Estimates from a network trained on simulations for materials that may not exist.

[ML-RPBE] Co15Sn2Ge3N5 (110) surface [Cmcm]: adsorption energy of OH by RPBE = -0.05 eV
[ML-RPBE] Ba4SnO3 (061) surface [Cmcm]: adsorption energy of N by RPBE = 0.34 eV
[ML-RPBE] Ti2IrZn (110) surface [Cmcm]: adsorption energy of H by RPBE = -0.57 eV
[an ML model of the study of adsorption in HSE06+D4 (starting from r²SCAN's structures)] CaHfGeO5 (001) surface [P-1]: adsorption energy of OH by HSE06+D4 = 1.85 eV
[ML-RPBE] ZrMn4Cu4Al4 (100) surface [I4/mmm]: adsorption energy of N by RPBE = -1.40 eV
[an ML model of the study of adsorption in HSE06+D4 (starting from r²SCAN's structures)] NdGe5Ni (001) surface [Cmcm]: adsorption energy of Cl by HSE06+D4 = -1.58 eV
[ML-RPBE] La9AlGe2 (113) surface [P4/mmm]: adsorption energy of O by RPBE = -3.06 eV
[ML-RPBE] NaCuAs (001) surface [P4/nmm]: adsorption energy of C by RPBE = 4.29 eV
[an ML model of the study of adsorption in HSE06+D4 (starting from r²SCAN's structures)] Y3AgAu2Zn2In (111) surface [Amm2]: adsorption energy of H by HSE06+D4 = -0.73 eV
[ML-r²SCAN] Co5AsO8 (01-15) surface [R-3m]: adsorption energy of H by r2SCAN = -1.36 eV
[ML-RPBE] PtTe3 (0001) surface [P-3m1]: adsorption energy of H by RPBE = 0.69 eV
[an ML model of the study of adsorption in HSE06+D4 (starting from r²SCAN's structures)] Ca3AlP3 (112) surface [Pnma]: adsorption energy of CO by HSE06+D4 = -0.76 eV